Approximate values: calculated results with some random noise added.

At the approximate r2SCAN level, the segregation energy from bulk In0.25Ga0.75As for iron sitting on gallium or indium sites where the In0.25Ga0.75As layer meets the underlying GaAs(001) (1.56×10¹⁴ cm⁻²) is about 0.01 eV.
The approximate HSE06 value of the migration barrier in the (0 0 1) plane for diffusion of interstitial Br in anatase TiO2 (q = -1) is 0.5 eV.
In approximate r2SCAN, the lowest energy found relative to the nearest-neighbour configuration for defects 3.73 Å apart in charge state -1 associated with Mg on Ga's site next to P on N's site in wurtzite GaN (P63mc) (remark: Mg_Ga–P_N can rearrange into a lower defect) is about -0.52 eV.
The hole injection barrier for a MgRh contact to Ge (110) (remark: this method failed its lab check), according to approximate r2SCAN with HSE06 band edges, is -0.1 eV.
Note on migration of the S_O–Va_O pair in rutile GeO2 (q = +2): migration barrier in the (0 0 1) plane with approximate HSE06 is about 2.57 eV.
Density functional theory with approximate r2SCAN puts the [0 0 1] migration barrier for diffusion of interstitial Cr in β-Si3N4 (q = +1, unpaired electrons: 5) at about 0.01 eV.
In the case of a vacancy of O next to a vacancy of Y in cubic Y2O3 (Ia-3), the lowest energy found relative to the nearest-neighbour configuration for defects 4.22 Å apart in charge state -1 from approximate r2SCAN is about 1.6 eV.
In the case of a Rh2Si contact to Si (110), with S segregation (remark: this method failed its lab check), the electron injection barrier from approximate r2SCAN with HSE06 band edges is 0.6 eV.
We report the approximate HSE06 E_bind for (Hf_La–Va_La) (q = +1) formed from Hf_La (q = +1) + Va_La (q = 0) (energy released on pairing) for a Hf_La-Va_La pair in hexagonal La2O3 (P-3m1) (remark: the host may rearrange around v_La(0)) as about 0.77 eV.
The approximate r2SCAN value of the segregation energy from bulk In0.5Ga0.5P for Sc in place of Al, Ga or In at the interface of In0.5Al0.5P on In0.5Ga0.5P(001) (1.55×10¹⁴ per cm²) is 0.0 eV.
We consider HfS2/ZrS3 bilayer, for which the approximate r2SCAN+rVV10 with HSE06 band edges conduction band offset ΔEc (positive if lower in ZrS3) is about -0.4 eV.
Density functional theory with approximate r2SCAN+rVV10 with HSE06 band edges puts the valence band offset ΔEv (positive if lower in AgCoO2) for InGaP2 (100) [zincblende (110)]/AgCoO2 (10-10) at 0.95 eV.
For a system consisting of Y2Ge2O7 (001)/SrNiF6 (10-10), the approximate r2SCAN+rVV10 with HSE06 band edges conduction band offset ΔEc (positive if lower in SrNiF6) is 4.27 eV.
For As_Si at the a-Ti0.50(Si,Ge)0.50/Si0.5Ge0.5 interface (wide sample 10, layer 3, site 2, nearest neighbors: 2 Ge, 2 Si), the energy of segregation from the bulk expected from approximate HSE06 + spin-orbit coupling is about -0.79 eV.
